CaNp$_5$Ga$_2$ in No. 139, (001) surface plane | ML-r²SCAN | work function: 3.02 eV
CaIrAs in No. 129, (101) surface plane | ML-r²SCAN | work function: 3.20 eV
L21 Ni$_2$ZrSn, (100) surface plane | ML-r²SCAN | work function: 4.29 eV
CaY$_4$AgSiBi in No. 69, (012) surface plane | ML-r²SCAN | work function: 3.12 eV
Cu$_4$Ge$_3$Se$_4$ in No. 2, (100) surface plane | ML-r²SCAN | work function: 4.92 eV
NbReB$_3$ in No. 63, (221) surface plane | ML-GGA-PBEsol | work function: 4.72 eV
Cr$_2$Co$_4$GaSi in No. 166, (11-20) surface plane | ML-r²SCAN | work function: 4.74 eV
Ti6IrAl in Amm2, (010) surface | ML-r²SCAN | work function: 4.09 eV